Machine-learning estimates, not calculations

crystal & functional & remark & work of separation [J m-2] \\
\hline
hexagonal Mo$_2$GaC(0001)/cubic BaSnO$_3$(100) & surrogate r2SCAN+rVV10 & this method failed a lab check: work of separation & 2.87 \\
SiO$_2$(110) (I$\bar{4}$2d)/rhombohedral SbI$_3$(10$\bar{1}$1) & surrogate r2SCAN+rVV10 & - & 1.07 \\
tetragonal HgCdTe$_2$(100) [zincblende (110)]/cubic KMgF$_3$(110) & surrogate r2SCAN+rVV10 & - & 0.27 \\
tetragonal Sr$_3$Ti$_2$O$_7$(001)/cubic GeTe(100) & surrogate r2SCAN+rVV10 & - & 0.67 \\
cubic Nb$_3$Ge(111)/cubic La(111) & surrogate r2SCAN+rVV10 & - & 2.83 \\
rhombohedral Bi$_4$Se$_3$(0001)/hexagonal CdSe(0001)B & surrogate r2SCAN+rVV10 & this method failed a lab check: work of separation & 0.52 \\
tetragonal Th$_2$N$_2$Te(103)/orthorhombic RbO(011) & surrogate r2SCAN+rVV10 & - & 0.54 \\
CuAu(101)/delafossite-type PtCoO$_2$(11$\bar{2}$0) & surrogate r2SCAN+rVV10 & this method has passed no lab check, and failed one on pairs that react & 1.95 \\
Cmcm Pd3S(111) on P63/mmc WB2(0001) & surrogate r2SCAN+rVV10 & - & 4.37 \\
cubic BAs(100)/trigonal Li$_2$ZrF$_6$(10$\bar{1}$0) & surrogate r2SCAN+rVV10 & - & 0.53 \\
Pna21 ZnCl2(110) on P63mc AlN(10-10) & surrogate r2SCAN+rVV10 & - & 1.07 \\
Zr(0001)/FeSi-type CoSi(110) & surrogate r2SCAN+rVV10 & this method has passed no lab check, and failed one on pairs that react & 3.9 \\
tetragonal Mn$_2$Au(110)/fcc Pb(100) & surrogate r2SCAN+rVV10 & - & 1.46 \\
tetragonal Mo$_5$Si$_3$(110)/orthorhombic Li$_2$PdO$_2$(001) & surrogate r2SCAN+rVV10 & this method failed a lab check: work of separation & 1.3 \\
bcc Cr(110)/MoSi2-type TaNi$_2$(112) & surrogate r2SCAN+rVV10 & - & 4.46 \\
orthorhombic Ta$_5$B$_6$(010)/trigonal NiTe$_2$(0001) & surrogate r2SCAN+rVV10 & - & 1.82 \\
fcc Pd(110)/cubic Cu$_3$TaS$_4$(110) & surrogate r2SCAN+rVV10 & this method failed a lab check: work of separation & 2.07 \\
P6/mmm NdGa2(0001) on I41/a BaWO4(101) & surrogate r2SCAN+rVV10 & this method failed a lab check: work of separation & 1.05 \\
P21/c Ba2TiO4(010) on I41/amd YVO4(110) & surrogate r2SCAN+rVV10 & - & 1.21 \\
rutile RuO$_2$(110)/cubic MgRh$_2$O$_4$(100) & surrogate r2SCAN+rVV10 & this method failed a lab check: work of separation & 3.23 \\
Mg(0001) on HfN(110) (rock salt structure) & surrogate r2SCAN+rVV10 & this method has passed no lab check, and failed one on pairs that react & 2.22 \\
mullite-type Bi$_2$Al$_4$O$_9$(010)/orthorhombic ZrGeTe$_4$(010) & surrogate r2SCAN+rVV10 & - & 0.2 \\
CrB-type TaB(111)/tetragonal CsN$_3$(110) & surrogate r2SCAN+rVV10 & this method failed a lab check: work of separation & 0.35 \\
α-W(100)/rhombohedral MoB$_2$(10$\bar{1}$4) & surrogate r2SCAN+rVV10 & - & 5 \\
In(101)/O-terminated delafossite-type PtCoO$_2$(0001) & surrogate r2SCAN+rVV10 & this method has passed no lab check, and failed one on pairs that react & 2.79 \\
Pm-3m ThTe(100) on Fm-3m TmN(100) & surrogate r2SCAN+rVV10 & this method failed a lab check: work of separation & 2.36 \\
hexagonal Sc$_5$Ge$_3$(10$\bar{1}$0)/tetragonal BaTiO$_3$(100) & surrogate r2SCAN+rVV10 & this method failed a lab check: work of separation & 2.67 \\
CsCl-type ThTe(110)/tetragonal Th$_2$N$_2$Te(103) & surrogate r2SCAN+rVV10 & this method failed a lab check: work of separation & 1.07 \\
rhombohedral Sb(0001)/cubic ZrIr$_3$(111) & surrogate r2SCAN+rVV10 & - & 2.06 \\
monoclinic HfO$_2$(10$\bar{1}$)/orthorhombic Ca$_2$SiO$_4$(100) & surrogate r2SCAN+rVV10 & - & 2.12 \\
hexagonal PdTe(0001)/tetragonal MnAl(201) & surrogate r2SCAN+rVV10 & - & 2.64 \\
rhombohedral RbDyO$_2$(0001)/cubic Cs$_2$GeF$_6$(110) & surrogate r2SCAN+rVV10 & - & 0.29 \\